Calculated results with some random noise added

crystal & symmetry & case & theory & remark & migration barrier (along [0 0 1]) [eV] \\
\hline
Ga2 O3 & C2/m & tin interstitial migration, β-phase, charge state +4 & approximate DFT-HSE06 & r2SCAN's barrier changed by +0.36 eV from the smaller supercell to the larger, so it may not be converged in the cell's size; In r2SCAN a form with the displaced host atom further from the guest, or the host further rearranged, lies up to 0.5 eV below the lowest compact form & 0.98 \\